Approximate values: calculated results with some random noise added.

Density functional theory with approximate hybrid DFT (HSE06) puts the metastable Ec − ε(0/-) for As incorporated on the N sublattice neighboring a F interstitial defect (As_N–F_i) in GaN (remark: As_N–F_i can rearrange into a lower defect) at 1.4 eV.
For the solute energy difference (germanium interior minus silicon interior) for a substitutional Sn impurity (Ge or Si site) at the Ge-on-Si(001) interface (1.69×10¹⁴ cm⁻²), the approximate DFT (r2SCAN) value is 0.0 eV.
The ε(-/2-) − Ev obtained with approximate PBE0 for a N interstitial neighboring a N interstitial (N_i–N_i) in AlN is 4.08 eV.
We report the approximate DFT (r2SCAN) relative energy of the most stable configuration found at 4.5 Å separation (q = +4, closest pair set to zero) for O incorporated on the N sublattice neighboring a N vacancy (ON–VN) in GaN as about -0.58 eV.
According to approximate hybrid DFT (HSE06), the energy barrier for three-dimensional migration for Al migration by the vacancy mechanism in SnO2 (P42/mnm, rutile, on Sn's site, paired with a vacancy of Sn, charge -5) (remark: The guest and the vacancy have formal charges of one sign, so they may repel, and be kept together only by the definition) equals 1.9 eV.
If you need the n-type SBH for ZrSe2 (0001) (P-3m1) covered by NiSi (011) (Pnma) (remark: this method failed a lab check: a barrier's change between two metals on one substrate), approximate r2SCAN+rVV10 with HSE06 band edges gives 0.11 eV.
The ε(-/2-) − Ev obtained with approximate DFT (r2SCAN) for a substitutional Al impurity neighboring a substitutional N impurity (AlSi–NSi) in Si (remark: at or just beyond a band edge in HSE06) is about 0.98 eV.
The Ec − ε(-/2-) for Si on Zr's site next to Ta on Zr's site in monoclinic ZrO2 (P21/c) (remark: some electrons of Si_Zr–Ta_Zr(-2) may be the host's own), according to approximate hybrid DFT (HSE06), is -0.23 eV.
